Estimates from a network trained on simulations for real and hypothetical materials (not calculations).

When Rh(100) on Zn₂V₂O₇(110) is calculated with ML-r2SCAN+rVV10 with HSE06 band edges (remark: this method failed a lab check), the Schottky barrier height for electrons is 0.5 eV. When the interface between W(110) and VB(101) is calculated with ML-r2SCAN+rVV10 (remark: this method failed a lab check), the work of interfacial separation per unit area is 5.3 J/m². We ran ML-HSE06+SOC on In₀.₀₆₂₅Al₀.₈₁₂₅Ga₀.₁₂₅As/GaSb, pseudomorphic on InP(001) (remark: this method failed a lab check) and found that its Ev(In₀.₀₆₂₅Al₀.₈₁₂₅Ga₀.₁₂₅As) - Ev(GaSb) is -1.2 eV. We ran ML-r2SCAN+rVV10 with HSE06 band edges on the CuGaO₂(011̄2)/CuGaS₂(110) interface and found that its Ev(CuGaO₂) - Ev(CuGaS₂) is -0.4 eV. When an isolated Cr solute atom in body-centered cubic V is calculated with ML-r2SCAN meta-GGA, the solution energy E_sol (elemental solute reference) is 0.0 eV. When In₃Ga₃Bi (R3̄, no. 148) is calculated with ML-r2SCAN meta-GGA, the K0 is 42 GPa. When Zr4As3 (I-43d) is calculated with ML-r2SCAN meta-GGA, the estimated band gap is 0.0 eV. We ran ML-r2SCAN meta-GGA on the (10-11) surface of Hf6C2N3 (P-31m) and found that its surface energy γ is 2.3 J/m². When β-AlGaO₃/β-Ga₂O₃, pseudomorphic on β-AlIn₀.₅Ga₀.₅O₃(010) is calculated with an ML model of a dielectric-dependent hybrid+SOC (remark: this method failed a lab check), the Ec(β-Ga₂O₃) - Ec(β-AlGaO₃) is -1.0 eV. We ran ML-r2SCAN meta-GGA on (Mo,Sn)Ox-inserted amorphous SiO₂/HfO₂ (inserted cations: 75% Mo, 25% Sn) (remark: a learned potential made the glass; this method failed a lab check; the HfO2 is largely crystalline) and found that its Vth change is -0.23 V. We ran ML-HSE06, on the structure from r2SCANh on Y₁₆Ta₇TeO₅₂ (P1̄, no. 2) and found that its ion-clamped dielectric constant from the HSE06 hybrid functional is 4.2. We ran ML-r2SCAN meta-GGA on AuPtGa6 (P-6m2) and found that its K0 is 100 GPa. We ran an ML model of a dielectric-dependent hybrid+SOC on β-AlInₓGa₁₋ₓO₃ (x = 0.25)/β-Al₁.₂₅In₀.₂₅Ga₀.₅O₃, pseudomorphic on β-AlGaO₃(001) (remark: this method failed a lab check) and found that its Ec(β-Al₁.₂₅In₀.₂₅Ga₀.₅O₃) - Ec(β-AlIn₀.₂₅Ga₀.₇₅O₃) is 0.1 eV. We ran ML-r2SCAN meta-GGA on SrMgZnF₆ (P1, no. 1) (temp. 300 K) and found that its isotopically pure lattice thermal conductivity is 2.1 W/mK. When Hf₂Nb₄Al₃C₃ (P1, no. 1) is calculated with ML-r2SCAN meta-GGA, the formation energy from the elements is -0.6 eV per atom. We ran ML-r2SCAN meta-GGA on Y₁₀In₃Te₃ (P1, no. 1) and found that its K0 is 58 GPa.